the intermetallic Au2Zn2Al (100) surface (Cmc21, no. 36) was studied in an ML model of the study of adsorption in HSE06+D4 (starting from r²SCAN's structures), where its hydrogen adsorption energy E_ads at the HSE06-D4 level equals -0.04 eV.
Within ML-r²SCAN with HSE06's shift, Zr33.1Al3.3O48.3N15.3 glass (remark: a learned potential made the glass; this method failed a lab check) is found to have a predicted optical gap E_opt from Tauc extrapolation of 3.56 eV.
Within an ML model of the study of a defect (r²SCAN, against HSE06's band edges), Hf on Nb's site in Li4TaNb3O12 (R3) (remark: further charges may be stable) is found to have a defect formation energy E_f (E_F at midgap, most favorable chemical potentials) of -0.27 eV.
Within ML-r2SCAN, intermetallic MgGa3Au2 (Cmmm, no. 65) is found to have an E_form of -0.22 eV/atom.
Within ML-r²SCAN and HSE06, Ba6MnGa3O9F5 (Cc, no. 9) is found to have an electronic dielectric constant of 3.15.
Within ML-r²SCAN with HSE06 band edges, C on N's site in LaAcN2 (Cm) (remark: further charges may be stable) is found to have a trap level E_t − E_v (+/0) of 0.54 eV.
Within ML-r²SCAN+rVV10, tungsten tin oxide glass (W0.7Sn0.3O2.7) (remark: a learned potential made the glass) is found to have a Young's modulus of 48.0 GPa.
TlInSn2SiN4 (P21/c, no. 14) was studied in ML-r²SCAN+rVV10, where its E_form equals -0.32 eV/atom.
Within ML-r2SCAN, a neutral O vacancy in OCo2Si (Fm-3m) (O-rich) is found to have an energy of formation of 1.68 eV.
As2Te (P-3m1) was studied in ML-r²SCAN+rVV10, where its B_0 equals 42.8 GPa.
N on O's site in ZnPdScO4 (C2/c) was studied in ML-r²SCAN with HSE06 band edges (remark: further charges may be stable), where its trap level E_t − E_v (+/0) equals 0.38 eV.
Ca8AlCu2AgAu7 (P-4m2, no. 115) was studied in ML-r2SCAN, where its predicted bandgap energy equals 0.00 eV.
Within ML-r²SCAN+U, the Li2Ge(SO4)2 (011) surface (P21/c, no. 14) (from the bulk band edges) is found to have an ionization potential of 7.42 eV.
Within ML-r2SCAN, gold beryllium selenide (Au2Be11Se12) (C2, no. 5) (temperature: 300) is found to have an isotopically pure average lattice thermal conductivity at room temperature (r2SCAN, BTE) of 3.09 W/(m K).
P42/mnm TiO2(110) on P42/nmc Zn3P2(101) was studied in ML-r²SCAN+rVV10 (remark: this method failed a lab check), where its ideal work of separation equals 0.70 J/m².
A substitutional W impurity at the Ta site (W_Ta) in strontium yttrium tantalum oxide (SrYTaO5) (C2/c, no. 15) (optimal growth conditions for forming the defect) was studied in ML-r²SCAN with HSE06 band edges (remark: further charges may be stable), where its midgap formation energy equals -0.16 eV.